Estimates, from a fitted model

For each compound: ML-estimated thermal expansion coefficient [10⁻⁶/K]; ML-estimated enthalpy of formation ΔH_f [eV/atom]; ML-estimated polycrystalline shear modulus [GPa]
Ni2AlC = 11.5 -0.25 72
H2AlC0.3N0.7 = 13.6 -0.57 26
Ca2TaBO6 = 8.2 -3.2 71
TlZn2InS4 (F-43m) = 9.4 -0.79 20
Fe1.9Zr0.1N0.91 = 16.0 -0.20 78
CuSnO2 = 10.3 -1.3 30
KLi2 = 50.7 0.01 2.5
Pt0.4Ag0.6 = 12.1 -0.03 55
Sm2Bi = 13.5 -0.8 29
BiBTeO6 = 7.9 -1.6 50
Pd0.6Cu0.4ZrF6.5 = 19.7 -3.0 16
Cd0.78Ga0.22O = 11.8 -1.5 51
Hg3PBr3Cl3 = 35.9 -0.66 6.4
Cs4I2O9 = 33.8 -1.2 10
Sb(GaO2)3 = 8.4 -2.0 44
Sr2LaNbO6 = 9.1 -3.3 57
Li3MnCo3O8 = 13.9 -1.7 68
V3BiO9 = 9.3 -2.1 30
NdCr0.5Al0.5O3 = 8.7 -3.4 110
GaGe5 = 10.7 0.02 41
CsBiBP2HO9 = 17.6 -2.2 27
AuLi4Gd (F-43m) = 25.6 -0.28 13
Mg3(AsO4)2 = 9.0 -2.4 47
ZrSbN3 = 6.9 -0.55 73
YHoSb2O8 = 7.3 -2.7 66
TeZnO4 = 7.3 -1.4 73
Mg2VHO5 = 9.8 -2.5 51
Ca4PdO6 = 13.6 -2.6 60
Cd0.4Mg0.6 = 25.6 -0.09 20
Mg2O7Ta2 (P-1) = 7.4 -3.1 72
RbAu3S2 = 35.4 -0.42 6.9
TiFe1.8Ga0.2Co = 11.7 -0.32 80